Values estimated by a neural network for known or invented materials:

Q: What does ML-r²SCAN+rVV10 give for rhombohedral LiTiIO₆ in R3̄, No. 148 (remark: without LO-TO splitting)?
A: The highest optical phonon frequency at Γ is 780 cm-1.

Q: What does ML-r2SCAN give for the (101̄) surface of triclinic Hg₂W₂O₇ in P1̄, No. 2?
A: The E_vac − E_VBM is 7.50 eV.

Q: What does ML-r2SCAN give for rhombohedral MnPa₃Te₆ in R3̄, No. 148?
A: The bulk modulus B_0 is 42.9 GPa.

Q: What does ML-r²SCAN+rVV10 with HSE06 band edges give for C2/c SrSiO3(10-1) on Fd-3m Si(111)?
A: The E_v(SrSiO₃) - E_v(Si) is -4.26 eV.

Task: estimate the ML-HSE06 result for AlScSbAs in Pna21.
Answer: estimated E_g 0.81 eV

Q: What does ML-r²SCAN+rVV10 give for triclinic MgAl₃Zn₂In₃Te₃Se₉ in P1, No. 1 (remark: without LO-TO splitting)?
A: The highest optical phonon frequency at Γ is 380 cm-1.

Task: estimate the ML-r²SCAN+rVV10 result for monoclinic K₂Sc₂PdS₆ in C2/m, No. 12.
Answer: electron effective mass 1.48 m_0

Task: estimate the ML-r²SCAN+rVV10 result for trigonal Si₃N₄(101̄0) on cubic Gd₃Ga₅O₁₂(110) (remark: this method failed a lab check).
Answer: interfacial work of separation 3.17 J m-2

Q: What does ML-r²SCAN+rVV10 give for amorphous 77.3GeO₂-22.7Al₂O₃ (mol%) (remark: a learned potential made the glass)?
A: The Young's modulus (Y) is 76 GPa.

Q: What does ML-r²SCAN+U give for hexagonal Ba₄Gd₃ReO₁₂ in P6̄2m, No. 189?
A: The estimated E_g is 1.89 eV.

Q: What does ML-r2SCAN give for HfCrSn2 in I4/mmm?
A: The bulk modulus B_0 is 91 GPa.

Task: estimate the ML-r²SCAN+rVV10 result for amorphous Nb64Fe31In5 oxide (remark: a learned potential made the glass).
Answer: Young's modulus (Y) 74 GPa

Task: estimate the ML-r2SCAN result for Sr2Ag3Sn4Ge in P-4m2.
Answer: rigidity modulus 15.0 GPa

Task: estimate the ML-HSE06 + SOC result for the GaAs₁₋ₓSbₓ (x = 0.25)/Si₁₋ₓSnₓ (x = 0.125) heterojunction on a (110) GaAs substrate (remark: this method failed a lab check).
Answer: E_v(GaAs₀.₇₅Sb₀.₂₅) - E_v(Si₀.₈₇₅Sn₀.₁₂₅) 0.24 eV

Q: What does ML-r²SCAN+U and HSE06 give for trirutile Ta₂VO₆?
A: The total (electronic + ionic) dielectric constant is 27.3.

Q: What does ML-r²SCAN+U+rVV10 give for the (010) surface of monoclinic Fe₂HfSe₄ in C2/m, No. 12?
A: The E_vac − E_VBM is 5.37 eV.